# Output of a DFT surrogate for possibly hypothetical materials

TiV14GeW4 in No. 123
functional: ML-r2SCAN
ε2^inter(1 eV): 46

BaCa3Mn2O8 in No. 99
functional: ML-r2SCAN+U and HSE06
longitudinal piezoelectric d constant maximised over direction: 3 pC/N

LaHf10Sc2NbN8 in No. 38
functional: ML-r2SCAN
reflectance dip wavelength: 506 nm

Ba3InO4 in I4/mmm
functional: ML-r2SCAN
ε2^inter(3 eV): 0.66

Mn6IrGa2 in No. 189
functional: ML-r2SCAN
density of states at the Fermi level: 0.53 per eV per atom

Ca3YV3N8 in R-3m
functional: ML-r2SCAN
estimated Eg (direct): 0.9 eV

RuSbAs2 in No. 122
functional: ML-r2SCAN+rVV10
stiffness coefficient c33: 192 GPa

Rh24YSe50 in C2/m
functional: ML-r2SCAN+rVV10
Fermi-level density of states: 0.33 per eV per atom

Y3VIn2 in No. 156
functional: ML-r2SCAN
energy width ΔE of the hyperbolic window: 0.00 eV

Hf5Ga3 on a SiGe(110) substrate
functional: ML-r2SCAN with HSE06 band edges
remark: this method failed a lab check
hole injection barrier: 0.5 eV

BaLuF5 in P212121, at 300 K
functional: ML-r2SCAN
median velocity of the phonons responsible for heat conduction: 2.0 km s⁻¹

Ba2CaNi3Ge3 in No. 59
functional: ML-r2SCAN+rVV10
stiffness coefficient c11: 97 GPa

ZrTiSnO6 in No. 102
functional: ML-r2SCAN+U and HSE06
maximum thickness-mode electromechanical coupling coefficient k_t²: 0.4 %

SrMnNiP2 in P-4m2
functional: ML-r2SCAN
ε2^inter(1 eV): 14

C11H13F2N3OPd in No. 2
functional: ML-r2SCAN+rVV10
estimated Eg (direct): 2.8 eV

Rb2V6Si3O18 in No. 1, T = 300 K
functional: ML-r2SCAN+U
median velocity of the phonons responsible for heat conduction: 2.6 km s⁻¹